Surrogate-model predictions

{"formula": "tetragonal NbP (101)/bcc Na (100) interface", "xc": "ML-predicted r2SCAN+rVV10", "work of separation (WoS) [J m⁻²]": 1.69}
{"formula": "W(110) on RuB2(210) (ruthenium diboride structure)", "xc": "ML-predicted r2SCAN+rVV10", "remark": "this method has passed no lab check, and failed one on pairs that react", "interfacial cleavage energy [J m⁻²]": 4.79}
{"formula": "MAX-phase V2GaC (10-10)/orthorhombic FeAl6 (100) interface", "xc": "ML-predicted r2SCAN+rVV10", "work of separation (WoS) [J m⁻²]": 1.92}
{"formula": "P4/nbm BaAl2Te4(100) on P63mc CdS(10-10)", "xc": "ML-predicted r2SCAN+rVV10", "work of separation (WoS) [J m⁻²]": 0.27}
{"formula": "orthorhombic Ni2Ge (001)/cubic NaCl (100) interface", "xc": "ML-predicted r2SCAN+rVV10", "remark": "this method failed a lab check: work of separation", "work of separation (WoS) [J m⁻²]": 0.8}
{"formula": "R-3m GeSb2Te4(0001) on Fm-3m LiCl(100)", "xc": "ML-predicted r2SCAN+rVV10", "work of separation (WoS) [J m⁻²]": 0.25}
{"formula": "hexagonal Re (10-11)/hexagonal CdS (10-10) interface", "xc": "ML-predicted r2SCAN+rVV10", "remark": "this method failed a lab check: work of separation", "work of separation (WoS) [J m⁻²]": 2.22}
{"formula": "cubic ZrRh3 (110)/cubic ZnSe (110) interface", "xc": "ML-predicted r2SCAN+rVV10", "remark": "this method failed a lab check: work of separation", "work of separation (WoS) [J m⁻²]": 2.28}
{"formula": "Im-3m Ra(100) on R-3c LaAlO3(01-12)", "xc": "ML-predicted r2SCAN+rVV10", "remark": "this method failed a lab check: work of separation", "work of separation (WoS) [J m⁻²]": 1.68}
{"formula": "face-centered cubic Ag (111)/rock-salt KF (100) interface", "xc": "ML-predicted r2SCAN+rVV10", "remark": "this method failed a lab check: work of separation", "work of separation (WoS) [J m⁻²]": 0.32}
{"formula": "tetragonal NbP (001)/hexagonal PtSn (10-10) interface", "xc": "ML-predicted r2SCAN+rVV10", "work of separation (WoS) [J m⁻²]": 2.91}
{"formula": "cubic ZrRu (110)/cubic GaN (110) interface", "xc": "ML-predicted r2SCAN+rVV10", "remark": "this method failed a lab check: work of separation", "work of separation (WoS) [J m⁻²]": 3.86}